NiAl(110) on BeO(11−20) (wurtzite structure) was studied in ML-r2SCAN+rVV10 (remark: this method failed a lab check), where its W_sep equals 0.58 J m-2.